crystalline Mg$_3$Sc deposited on a-HfSiO$_4$, with 4.5 interfacial O atoms per nm² / ML-DFT (r2SCAN) (remark: a learned potential made the glass) / unrelaxed W$_{sep}$: 2.24 J m-2
Ti5Ge4 in Pnma, (121) surface / ML-DFT (PBEsol) / work function φ: 4.31 eV
AgZn$_6$AlTe$_2$S$_6$ in Cm / ML-DFT (r2SCAN) / predicted energy band gap: 1.74 eV
Bi5(PO4)4 in P-4m2, (112) surface / ML-DFT (r2SCAN) / E$_{surf}$: 0.37 J m-2
MgSnSb2 in I-42d / ML-DFT (r2SCAN) / predicted energy band gap: 0.74 eV
Zr3MnS3Hf2 in P-62m, neutral S vacancy, S-rich / ML-DFT (r2SCAN) / formation energy E$_f$: 4.20 eV
Re$_2$Rh$_3$Zn in P4/mmm / ML-DFT (r2SCAN) / enthalpy of formation: -0.19 eV per atom
SrBO$_3$ in R$\bar{3}$ / ML-hybrid DFT (HSE06) / static dielectric constant κ: 7.3
Rb2Pd2US4 in R-3m, rhombohedral / ML-DFT (r2SCAN) / resistivity ρ at 300 K: 98 micro-ohm cm
ZrTeP in C2/m, (20$\bar{1}$) slab / ML-DFT (r2SCAN) / work function φ: 5.01 eV
Sc$_4$Ag$_3$Ga in P4/mmm / ML-DFT (r2SCAN) / enthalpy of formation: -0.37 eV per atom
CaLaFeVO6 in Pc, neutral O vacancy, O-rich / ML-r2SCAN+U / formation energy E$_f$: 4.24 eV